According to ML-r2SCAN+D3, amorphous As16Ga40S44 (remark: a learned potential made the glass) has a formation energy of -0.57 eV/atom.
At the ML-r2SCAN meta-GGA level, V2GaFe2Ir3Ru4 (I-4m2) shows a plasma frequency of 3.12 eV.